Learned estimates of DFT results for materials that may not exist (not calculations).

When antimony sulfochloride (SbSCl) (space group R3m) is calculated with ML-HSE06, the estimated band gap is 1.94 eV.

We ran ML-HSE06 on In2TlTiBr6 (space group P21) and found that its estimated band gap is 2.28 eV.

We ran ML-HSE06 on Pt2As2O7 (space group Fd-3m) and found that its estimated band gap is 1.83 eV.

We ran ML-HSE06 on ordered SrFeAs1.5P0.5 (space group Pm) and found that its estimated band gap is 0.00 eV.